Estimated by a model fitted to DFT

ML-estimated r2SCAN+rVV10 gives a L12 CuAu$_3$(110)/tetragonal GeO$_2$(110) stack (remark: this method failed a lab check: work of separation) a work of separation of 1.1 J/m^2.
ML-estimated r2SCAN+rVV10 gives Fm-3m Pt(100) on R-3m BaNiF6(11-20) (remark: this method failed a lab check: work of separation) a work of separation of 1.02 J/m^2.
ML-estimated r2SCAN+rVV10 predicts that a L12 ThRh$_3$(100)/Heusler Co$_2$MnSn(110) stack has a work of separation of 4.32 J/m^2.
ML-estimated r2SCAN+rVV10 predicts that a cubic LaRh$_2$(100)/WC-type MoP(0001) stack has a work of separation of 3.95 J/m^2.
ML-estimated r2SCAN+rVV10 gives a tetragonal Ti$_2$N(111)/trigonal SrMg$_2$Sb$_2$(10-11) stack (remark: this method failed a lab check: work of separation) a work of separation of 1.45 J/m^2.
ML-estimated r2SCAN+rVV10 predicts that a cubic ScAs(100)/trigonal AgScSe$_2$(10-12) stack (remark: this method failed a lab check: work of separation) has a work of separation of 1.03 J/m^2.
ML-estimated r2SCAN+rVV10 predicts that an α-Pt$_2$Si(100)/tetragonal TiAl(110) stack has a work of separation of 3.72 J/m^2.
ML-estimated r2SCAN+rVV10 gives an orthorhombic Ir$_2$Si(010)/cubic ScB$_{12}$(100) stack a work of separation of 3.89 J/m^2.
ML-estimated r2SCAN+rVV10 predicts that a tetragonal CuMnAs(100)/tetragonal Bi$_2$O$_2$Se(101) stack (remark: this method failed a lab check: work of separation) has a work of separation of 1.12 J/m^2.
ML-estimated r2SCAN+rVV10 predicts that Fm-3m Au(110) on Fd-3m LiGa(110) has a work of separation of 2.28 J/m^2.
ML-estimated r2SCAN+rVV10 predicts that a cubic CoSi$_2$(111)/β-Ag$_2$MoO$_4$(111) stack (remark: this method failed a lab check: work of separation) has a work of separation of 1.49 J/m^2.
ML-estimated r2SCAN+rVV10 predicts that an antiperovskite Ti$_3$AlN(100)/rhombohedral RbLuSe$_2$(0001) stack (remark: this method failed a lab check: work of separation) has a work of separation of 0.29 J/m^2.
ML-estimated r2SCAN+rVV10 gives a fcc Al(111)/tetragonal GeO$_2$(110) stack (remark: this method failed a lab check: work of separation) a work of separation of 1.29 J/m^2.
ML-estimated r2SCAN+rVV10 predicts that an α-Ti$_3$SiC$_2$(0001)/cubic SrF$_2$(111) stack (remark: this method failed a lab check: work of separation) has a work of separation of 0.96 J/m^2.
ML-estimated r2SCAN+rVV10 predicts that a hexagonal ZnO(11-20)/rhombohedral CaPdF$_6$(01-12) stack has a work of separation of 1.01 J/m^2.
ML-estimated r2SCAN+rVV10 gives P-3m1 Sm2O2S(0001) on Cmcm KCuO2(010) a work of separation of 0.18 J/m^2.
ML-estimated r2SCAN+rVV10 predicts that P42/mnm RuO2(110) on Fm-3m NbN(100) has a work of separation of 2.52 J/m^2.
ML-estimated r2SCAN+rVV10 gives a hcp Lu(10-10)/tetragonal Bi$_2$O$_2$Te(112) stack (remark: this method failed a lab check: work of separation) a work of separation of 4.85 J/m^2.
ML-estimated r2SCAN+rVV10 gives a monoclinic As$_2$S$_3$(010)/cubic PbS(110) stack a work of separation of 0.39 J/m^2.
ML-estimated r2SCAN+rVV10 gives an orthorhombic AlGaN$_2$(010) [wurtzite (10-10)]/orthorhombic Ca$_2$Sn(001) stack a work of separation of 1.69 J/m^2.
ML-estimated r2SCAN+rVV10 predicts that a cubic ScB$_{12}$(100)/CsCl-type PrCd(110) stack has a work of separation of 2.8 J/m^2.
ML-estimated r2SCAN+rVV10 gives a monoclinic Ni$_3$Sn$_4$(20-1)/hexagonal Cd(10-11) stack a work of separation of 1.75 J/m^2.
ML-estimated r2SCAN+rVV10 gives an orthorhombic FeAl$_3$Si$_2$(001)/tetragonal ZnGa$_2$Te$_4$(100) stack (remark: this method failed a lab check: work of separation) a work of separation of 1.2 J/m^2.
ML-estimated r2SCAN+rVV10 predicts that a L12 NbIr$_3$(100)/zircon-type HfSiO$_4$(101) stack (remark: this method failed a lab check: work of separation) has a work of separation of 2.15 J/m^2.
ML-estimated r2SCAN+rVV10 predicts that a tetragonal SnO(001)/cubic LaP(100) stack has a work of separation of 0.53 J/m^2.
ML-estimated r2SCAN+rVV10 predicts that a hexagonal YGa$_2$(0001)/cubic PtAl(111) stack has a work of separation of 4.15 J/m^2.
ML-estimated r2SCAN+rVV10 gives an orthorhombic Ag$_3$Sn(100)/fluorite CaF$_2$(110) stack (remark: this method failed a lab check: work of separation) a work of separation of 0.46 J/m^2.
ML-estimated r2SCAN+rVV10 gives P6/mmm NbAu2(10-11) on I4/mcm Mo5Si3(110) a work of separation of 3.58 J/m^2.
ML-estimated r2SCAN+rVV10 predicts that a cubic PtP$_2$(110)/orthorhombic LaFeO$_3$(100) stack has a work of separation of 1.59 J/m^2.
ML-estimated r2SCAN+rVV10 predicts that a rhombohedral ZnSnF$_6$(01-12)/rhombohedral RbTmS$_2$(10-14) stack has a work of separation of 0.62 J/m^2.
ML-estimated r2SCAN+rVV10 gives a cubic CsF(100)/tetragonal Ga$_2$Te$_5$(121) stack a work of separation of 0.24 J/m^2.
ML-estimated r2SCAN+rVV10 gives Ia-3 Lu2O3(100) on Fm-3m PbTe(100) a work of separation of 0.79 J/m^2.